Estimated by a model fitted to DFT

| Compound | Symmetry | Case | Functional | Remark | Result |
|---|---|---|---|---|---|
| polar orthorhombic HfO2 | - | nitrogen in place of one oxygen atom paired with sodium in place of one hafnium atom | estimated HSE06 | - | pair binding energy (N_O(+2) + Na_Hf(-1) → N_O–Na_Hf(+1)) 3.26 eV |
| α-quartz SiO2 | P3221 | nearest-neighbor pair of hafnium at a silicon site and boron replacing a silicon atom | ML-predicted HSE06 | shallow levels aren't counted | position of the +1/0 level above the VBM 0.33 eV |
| 4H-SiC | - | complex of silicon in place of one carbon atom and a chlorine interstitial | ML-HSE06 | - | binding energy (positive if they attract) (Si_C(+1) + Cl_i(+1) + h⁺ → Si_C–Cl_i(+3)) 1.05 eV |
| diamond cubic Si | Fd-3m | interstitial Cu next to interstitial Mn | ML-estimated HSE06 | - | stabilization energy of the pair in Cu_i(+1) + Mn_i(+1) → Cu_i–Mn_i(+2) 0.1 eV |
| hafnon (hafnium silicate) | - | pair made of a vanadium interstitial defect and an Y substitutional on Si | estimated HSE | - | binding energy for neutral defects (energy released on pairing) 4.8 eV |
| wurtzite GaN | - | F_N-Zr_Ga complex | ML-HSE06 | - | binding energy of the pair in charge state +1 0.56 eV |
| anatase TiO2 | - | -6 state of the Ca_Ti-V_Ti pair | estimated r2SCAN | - | migration barrier 2.29 eV |
| wurtzite AlN | - | Si substituting for Al directly beside La on the Al sublattice | ML-HSE06 | - | charge-neutral pair binding energy 0.49 eV |